| Compound | Space group | System | Method | Remark | Result |
|---|---|---|---|---|---|
| In4Rh2O9 | P6322 | - | ML-DFT-HSE06 | - | estimated band-gap energy 2.39 eV |
| MoP5PdPt2 | R-3 | - | ML-r2SCAN+rVV10 | - | G-modulus 87 GPa |
| Y3Au2Ba4 | C2/m | - | ML-DFT-r2SCAN | - | G-modulus 10.4 GPa |
| AlP0.625As0.375/Ga0.8125In0.1875P interface, (001) orientation, at the in-plane lattice constant of GaAs | - | - | ML-HSE06+SOC | this method failed a lab check | conduction band lineup (In0.1875Ga0.8125P measured from AlAs0.375P0.625) 0.37 eV |
| LiCd2GaS4 | P-3 | - | ML-DFT-r2SCAN | - | optical dielectric constant 4.91 |
| BeGaAlTe4 | I-4 | - | ML-r2SCAN+rVV10, quasi-harmonic to first order | - | mean linear thermal expansion coefficient at 300 K from r2SCAN 8.5 ppm/K |
| BaAgNbS4 | P21/m | - | ML-r2SCAN+rVV10 | - | hole mass 1.43 m_0 |
| SiO2 (silicon(IV) oxide) | P3221 | Ga-for-Si substitution (GaSi) | ML-DFT-r2SCAN | further charges may be stable | transition level ε(0/1−) measured from the VBM 2.28 eV |
| HfTi4Sn3Se4O12 | P-1 | - | ML-r2SCAN+U | - | compression modulus 74 GPa |
| LaZnF5 | C2/c | - | ML-r2SCAN+U | without LO-TO splitting | top zone-centre optical mode 525 1/cm |
| Ni(NbO)2(PO4)2·4H2O | I4/m | absolute temperature 300 K | ML-r2SCAN+U | - | isotopically pure κ_ph 3.01 W/m·K |
| GeO2 | P3221 | C on Ge's site | ML-DFT-HSE06 | further charges may be stable | transition level ε(1+/0) measured from the VBM 1.17 eV |
| Ti9Sb2Ru3Rh | Ama2 | - | ML-DFT-r2SCAN | - | G-modulus 69 GPa |
| Pb0.5Sr0.5HfO3/AgNb0.5Ta0.5O3 interface, (001) orientation, at the in-plane lattice constant of SrZr0.5Ti0.5O3 | - | - | an ML model of a dielectric-dependent hybrid+SOC | this method failed a lab check | valence band lineup (Sr0.5Pb0.5HfO3 measured from AgTa0.5Nb0.5O3) 0.20 eV |
| Pb2Y3Te6 | C2/m | - | ML-r2SCAN+rVV10 | - | G-modulus 20.2 GPa |
| TiCo6Si4 | P-6m2 | - | ML-DFT-r2SCAN | - | estimated band-gap energy 0.00 eV |